Estimated by a model fitted to DFT

Pm-3m NiAl(111) on P63/mmc Hf2S(10-10) was studied in ML-predicted r²SCAN+rVV10, where its work of separation (WoS) equals 3.1 J/m².
MgCu2-type ScNi₂(111) on tetragonal PdHg(111) was studied in ML-predicted r²SCAN+rVV10, where its work of separation (WoS) equals 3.37 J/m².
Within ML-predicted r²SCAN+rVV10, a Pd(001)/NiSi(111) (MnP structure) stack (remark: this method has passed no lab check, and failed one on pairs that react) is found to have an interfacial cleavage energy of 4.1 J/m².
P4/mmm SrNb4O6(001) on Fd-3m ZnAl2O4(100) was studied in ML-predicted r²SCAN+rVV10 (remark: this method failed a lab check: work of separation), where its work of separation (WoS) equals 2.53 J/m².